Estimated by a model fitted to DFT

ML-r2SCAN+rVV10 predicts that tetragonal Pt3Ge(101) on a tetragonal W5Si3(101) substrate has an interfacial work of separation of 3.77 J m⁻².

ML-r2SCAN+rVV10 gives Pbcn Mo2C(101) on Pm-3m LaPb3(111) an interfacial work of separation of 2.57 J m⁻².

ML-r2SCAN+rVV10 predicts that hexagonal Pr(0001) on a hexagonal ScB2(0001) substrate has an interfacial work of separation of 4.13 J m⁻².

ML-r2SCAN+rVV10 predicts that tetragonal Mo2B(101) on a cubic Ar(111) substrate (remark: this method failed a lab check: work of separation) has an interfacial work of separation of 0.22 J m⁻².

ML-r2SCAN+rVV10 predicts that cubic SrS(100) on a cubic Ca4Al6O13(100) substrate has an interfacial work of separation of 1.01 J m⁻².

ML-r2SCAN+rVV10 gives cubic ZrIr3(111) on a cubic CoSi2(111) substrate an interfacial work of separation of 4.21 J m⁻².

ML-r2SCAN+rVV10 gives Pm-3m TbHg(110) on Pnma TiB(001) an interfacial work of separation of 2.98 J m⁻².

ML-r2SCAN+rVV10 predicts that tetragonal Nb5Te4(100) on a tetragonal CaWO4(112) substrate (remark: this method failed a lab check: work of separation) has an interfacial work of separation of 0.37 J m⁻².

ML-r2SCAN+rVV10 predicts that I4/mcm Hf2Si(211) on P-6m2 NbN(10-10) has an interfacial work of separation of 3.52 J m⁻².

ML-r2SCAN+rVV10 gives Pm-3m ScAl3(111) on R-3m Bi2Se3(0001) (remark: this method failed a lab check: work of separation) an interfacial work of separation of 0.66 J m⁻².

ML-r2SCAN+rVV10 gives tetragonal Pd4S(100) on a tetragonal NbRu(111) substrate an interfacial work of separation of 4.48 J m⁻².

ML-r2SCAN+rVV10 predicts that rhombohedral MgPdF6(0001) on an orthorhombic FeSe2(001) substrate has an interfacial work of separation of 1.48 J m⁻².

ML-r2SCAN+rVV10 predicts that hexagonal TaB2(10-12) on a cubic YbPd(110) substrate has an interfacial work of separation of 2.78 J m⁻².

ML-r2SCAN+rVV10 predicts that Pm-3m TbHg(111) on Pnma BaSi2O5(100) (remark: this method failed a lab check: work of separation) has an interfacial work of separation of 1.13 J m⁻².

ML-r2SCAN+rVV10 gives cubic Ag(111) on a hexagonal Sr(0001) substrate an interfacial work of separation of 1.69 J m⁻².

ML-r2SCAN+rVV10 predicts that P4mm BaTiO3(110) on Fm-3m PbTe(110) has an interfacial work of separation of 0.51 J m⁻².

ML-r2SCAN+rVV10 predicts that P63/mmc RhTe(10-10) on Pm-3m TiIr3(100) has an interfacial work of separation of 3.11 J m⁻².

ML-r2SCAN+rVV10 predicts that cubic CdSe(110) on a tetragonal Bi2O2Se(103) substrate has an interfacial work of separation of 0.62 J m⁻².

ML-r2SCAN+rVV10 gives tetragonal Ni2B(101) on a TiSi2(001) [Fddd] substrate an interfacial work of separation of 4.03 J m⁻².

ML-r2SCAN+rVV10 gives hexagonal ScB2(10-11) on a cubic LuPd(100) substrate an interfacial work of separation of 2.63 J m⁻².

ML-r2SCAN+rVV10 predicts that R-3m NaInSe2(01-12) on Pnnm FeAs2(010) has an interfacial work of separation of 0.63 J m⁻².

ML-r2SCAN+rVV10 gives F-43m GaP(110) on Fm-3m Mg2Sn(110) an interfacial work of separation of 0.84 J m⁻².

ML-r2SCAN+rVV10 predicts that cubic Mo(100) on a monoclinic Sc2Si2O7(010) substrate (remark: this method failed a lab check: work of separation) has an interfacial work of separation of 1.89 J m⁻².

ML-r2SCAN+rVV10 predicts that cubic ZrIr3(100) on a cubic AlP(100) substrate (remark: this method failed a lab check: work of separation) has an interfacial work of separation of 4.45 J m⁻².

ML-r2SCAN+rVV10 gives Pbcn W2C(101) on Cmcm CaSO4(001) (remark: this method failed a lab check: work of separation) an interfacial work of separation of 0.96 J m⁻².

ML-r2SCAN+rVV10 predicts that Ce(001)/WSi-ended W5Si3(110) (remark: this method has passed no lab check, and failed one on pairs that react) has an interfacial work of separation of 3.36 J m⁻².

ML-r2SCAN+rVV10 gives orthorhombic NaAlF4(010) on an orthorhombic BiNbO4(010) substrate an interfacial work of separation of 0.41 J m⁻².

ML-r2SCAN+rVV10 predicts that Fm-3m TiN(100) on R-3m RbLuS2(10-14) (remark: this method failed a lab check: work of separation) has an interfacial work of separation of 0.67 J m⁻².

ML-r2SCAN+rVV10 predicts that Fe(110)/PdSi(011) (remark: this method has passed no lab check, and failed one on pairs that react) has an interfacial work of separation of 3.47 J m⁻².

ML-r2SCAN+rVV10 predicts that cubic Ag(111) on a hexagonal LaGa2(10-12) substrate has an interfacial work of separation of 1.75 J m⁻².

ML-r2SCAN+rVV10 gives Al(111)/Ta3N5(011) (remark: this method failed its lab check) an interfacial work of separation of 1.27 J m⁻².

ML-r2SCAN+rVV10 predicts that R-3c GaF3(0001) on R-3m KLaTe2(0001) has an interfacial work of separation of 0.71 J m⁻².